crystal	symmetry	functional	result
MnHfO3 (11-20)	P6_3cm	ML-r²SCAN+U	ionization energy 5.07 eV
schafarzikite-type MgSb2O4 (110)	-	ML-r²SCAN+U+rVV10	surface formation energy 0.55 J/m^2
Ti4CrMn5	P4/mmm	ML-DFT-r2SCAN	incompressibility 88 GPa
YCoPdAl5	Imm2	ML-DFT-r2SCAN	Drude plasma energy ħΩ_p 4.60 eV